Estimates, from a fitted model

For each compound: ML-estimated bulk modulus [GPa]; ML-estimated Young modulus [gigapascals]; ML-estimated thermal conductivity [W/m·K]; ML-estimated formation enthalpy [eV/atom]; ML-estimated Debye temperature [K]
RbEu(FeP)4 is 62 116 3.82 -0.72 343
NiSbPt is 166 138 21.4 -0.35 252
KSc3CdSb3As is 41.9 59 1.71 -0.85 212
BSnW is 187 272 22.2 -0.11 368
I0.8Cl0.2 is 7.5 12.0 0.62 -0.15 103
Fe1.84Zn0.16N is 196 224 7.7 -0.16 485
As4Hf3 is 122 156 3.79 -1.03 290
KOs2Ge2 is 68 97 9.6 -0.04 235
Tl0.8Pt0.2 (P63/mmc) is 45.4 38.0 13.1 -0.12 111
Sm2Ti1.88V0.12O7 is 195 235 1.87 -3.59 513
Mo2O is 271 223 17.6 -0.75 398
cubic Ti0.7V0.3 (Im-3m, #229) is 112 77 14.0 0.00 280
Er0.75Gd0.25VSe4 is 53 52 1.33 -1.22 206
SnB2S5 is 19.9 35.2 3.23 -0.47 242
Pb2Se3 is 38.7 41.1 0.70 -0.35 148
CN2 is 86 152 76 0.44 751